A fitted model's guesses for possibly hypothetical materials (not simulated directly)

## Nb3O2F5 (Immm), temp. 300 K
ML-r²SCAN+U results
50% thermal conductivity accumulation frequency: 62.1 cm^-1

## Cr2Tl3Fr2F17 (Pbca)
ML-r²SCAN shifted to the HSE06 gap results
nc(589 nm): 1.62